ML-r2SCAN gives Hf$_2$Ni$_3$Si (#166) a net magnetic moment μ of 0.000 μB per atom.
ML-r2SCAN predicts that Rb$_2$NbSeS$_2$ (#12) has a r²SCAN energy gap without spin-orbit interaction of 1.11 eV.
ML-r2SCAN gives Y$_2$Co$_2$Al (#71) a Fermi velocity v$_F$ (rms) of 3.20 ×10⁵ m/s.
ML-r2SCAN gives LuAl3(BO3)4 (R32) an electronic polarizability α$_e$ of 18.0 Å³ per formula unit.
ML-r2SCAN gives SrCuAl (C2/m) a bare conduction-electron plasma energy E$_p$ of 3.91 eV.
ML-r2SCAN predicts that Th$_2$CoIrBi$_2$ (#6) has a VB1–VB2 splitting of 0.005 eV.
ML-r2SCAN+U and HSE06 predicts that Zn$_2$AlSbO$_6$ (#146) has a frequency of the strongest IR mode of 490 1/cm.
ML-r2SCAN gives Ga$_{16}$Au$_{15}$Te (#83) a modulus of elasticity in tension of 47.2 GPa.